Rough figures, taken from calculations and perturbed at random

crystal & case & method & remark & result \\
\hline
monoclinic HfO2 & single Hf vacancy with one Nb atom in place of a host Hf atom as its nearest neighbour & approximate HSE06 & the host may rearrange around Nb_Hf–v_Hf(+1); Nb_Hf–v_Hf can rearrange into a lower defect; the host may rearrange around v_Hf(0) & binding energy (attraction positive) for Nb_Hf(+1) + v_Hf(0) → Nb_Hf–v_Hf(+1) 0.64 eV \\
silicon & gold atom occupying a silicon site paired with a Na_i interstitial & approximate HSE06 & - & 0/-1 level below the conduction band minimum 0.69 eV \\